Q: What does ML-r²SCAN+U and HSE06 give for CdIr2Se4 (Fd-3m)?
A: The electronic contribution to the polarizability is 27.7 Å³ per formula unit.